ML estimates for possibly hypothetical materials (not simulated directly):

Calculations on BaNbP2O8 in C2/m, #12 with ML-r2SCAN+U (remark: without LO-TO splitting) yield a highest phonon wavenumber at q = 0 (without LO–TO splitting) of 1181 cm⁻¹.

With ML-HSE, we obtain for the F_{O} defect in Te4O9 in R-3, #148 (remark: further charges may be stable) a trap level Et − Ev (+/0) of 2.84 eV.